* Sr3Ca2Zn3Bi2Se11 (space group Pm), at 300 K: ML-r2SCAN+rVV10 lattice thermal conductivity without isotope scattering 1.04 W m-1 K-1
* NiSi$_9$ (space group P6$_3$/mmc, No. 194): ML-DFT (r2SCAN) predicted band gap E$_g$ 0.00 eV
* ordered CdS$_{0.25}$Se$_{0.75}$ (space group R3m, No. 160), Vac$_{\mathrm{S}}$, in the growth environment that most promotes this defect: ML-r2SCAN+rVV10 with HSE06 band edges (remark: further charges may be stable) energy of defect formation with the Fermi level at the gap centre 1.11 eV
* MoNi$_5$Zr$_4$ (space group R$\bar{3}$m, No. 166): ML-DFT (r2SCAN) predicted band gap E$_g$ 0.00 eV
* Mg$_6$Ti$_2$ZnHgO$_{12}$(1 0 0) surface (space group P4/mmm, No. 123): ML-DFT (r2SCAN) surface energy 0.98 J/m2
* Sc$_2$C (0001)/Y$_6$WO$_{12}$ (10$\bar{1}$1) interface: ML-r2SCAN+rVV10 (remark: this method failed a lab check) work per unit area to separate the interface into two free surfaces 2.36 J/m2
* BeTiWO$_6$ (space group R3, No. 146): ML-hybrid DFT (HSE06) predicted band gap E$_g$ 4.13 eV
* amorphous SiTiO$_x$N$_y$ (Si:Ti = 64:36, O:N = 82:18): ML-DFT (r2SCAN) (remark: a learned potential made the glass) formation energy per atom (ΔE$_f$) -2.56 eV per atom
* CsSeO$_2$F (space group P2$_1$/m, No. 11): ML-DFT (r2SCAN) effective mass (holes) 2.88 m_0
* 1L-MoS$_2$ on an Y (10$\bar{1}$0) electrode: ML-r2SCAN+rVV10 work per unit area to rigidly separate the interface 2.28 J/m2
* Fe2V3P6O24Te (space group P1): ML-HSE06, on the structure from r2SCAN+U ε$_{inf}$ 3.47
* ordered Dy$_2$Te$_{0.5}$Se$_{2.5}$ (space group Fdd2, No. 43): ML-r2SCAN+rVV10 ΔH$_f$ -2.09 eV per atom